1. trigonal Mg2As2O7 (magnesium pyroarsenate) (space group P-3), temperature: 300 K: ML-r²SCAN 100 × τ_4ph⁻¹/τ_total⁻¹ for heat-carrying modes 9.0
2. Ti4GeAs5PdSe2 (space group C2/m): ML-r²SCAN reflectance (λ = 633 nm) 49.3 %
3. Ba3Ni2O5 (space group Immm): ML-HSE refraction index 2.14
4. orthorhombic LaTh2As3Pt4C2 (space group Pnma): ML-r²SCAN elastic stiffness constant C66 54.9 GPa
5. GaOF (space group P-6c2), Sn on Ga's site, in the growth that favours it most: ML-r2SCAN+rVV10 with HSE06 band edges (remark: further charges may be stable) formation energy E_f of the defect with charge +1 for a Fermi level at the top of the valence band -2.50 eV
6. triclinic Na8Mn4O11 (space group P1): ML-r2SCAN+U shifted to the HSE06 gap long-wavelength refractive index 1.94
7. Gd2CoSn6 (space group Cmmm): ML-r²SCAN Im ε_inter at ħω = 1.5 eV 26.6
8. Rb3Ta2AsBr10 (space group C2): ML-r2SCAN+rVV10 shifted to the HSE06 gap birefringence Δn at 589 nm 0.118